Surrogate-model predictions

formula & method & remark & work of interfacial separation [J/m^2] \\
\hline
film of Immm Ti$_3$B$_4$ (001) on C2/c BiVO$_4$ (11-1) & ML-estimated r²SCAN+rVV10 & this method failed a lab check: work of separation & 2.38 \\
film of F-43m AlP (110) on F-43m ZnSe (100) & ML-estimated r²SCAN+rVV10 & - & 1.06 \\